Estimates for ideal, clean interfaces

a film of rhombohedral PtTe(0001) on hexagonal WN(10-10) was studied in ML-estimated r2SCAN+rVV10, where its work of separation equals 0.64 J/m².
a V(110)/Ta-terminated Ta2AlC(0001) stack was studied in ML-estimated r2SCAN+rVV10 (remark: this method has passed no lab check, and failed one on pairs that react), where its work of separation equals 5.24 J/m².
a film of cubic CaO(100) on trigonal SrMg2Bi2(0001) was studied in ML-estimated r2SCAN+rVV10, where its work of separation equals 0.84 J/m².
a film of cubic ScPt3(100) on cubic LaSn3(110) was studied in ML-estimated r2SCAN+rVV10, where its work of separation equals 2.95 J/m².